At the ML-r²SCAN level, KAg3Au2 [#191] shows a shear modulus μ of 27.3 GPa.

At the ML-r²SCAN level, RhCoSb2 [#58] shows a shear modulus μ of 67 GPa.